## monoclinic CeNaP<sub>2</sub>Se<sub>6</sub> (space group #14), Se-site vacancy (V<sub>Se</sub>), in the growth that favours it most
ML-r2SCAN+rVV10 with HSE06 band edges results
remark: further charges may be stable
defect formation energy E^f for a mid-gap Fermi level: 0.85 eV

## Cr<sub>3</sub>Rh on amorphous ZrO<sub>2</sub>, with 4.5 O/nm² at the interface
ML-r²SCAN results
remark: a learned potential made the glass; this method failed a lab check
Φ<sub>m</sub>,eff: 4.45 eV

## (Ra,Ba)O<sub>x</sub>-inserted amorphous SiO<sub>2</sub>/HfO<sub>2</sub> (inserted cations: 75% Ra, 25% Ba)
ML-r²SCAN results
remark: a learned potential made the glass; this method failed a lab check; the HfO2 is largely crystalline
ΔV<sub>T</sub>: -1.224 V

## orthorhombic PdSnBaSeS<sub>2</sub> (space group #63)
ML-r2SCAN+rVV10 results
remark: without LO-TO splitting
ω<sub>max</sub>(Γ): 315 1/cm

## Cd12Zn3GeSe16 (space group I-43m)
ML-r2SCAN+rVV10 results
shear modulus of elasticity: 14.4 GPa

## Si3I2 (space group P21/m), (100) surface
ML-r²SCAN results
H adsorption energy (r2SCAN): 0.51 eV

## monoclinic ScCo<sub>4</sub>S<sub>4</sub> (space group #12)
ML-r²SCAN results
B<sub>0</sub>: 74 GPa

## hexagonal zirconium (space group #194), dilute Cr solute
ML-r²SCAN results
solution energy referenced to the solute's elemental chemical potential: 0.77 eV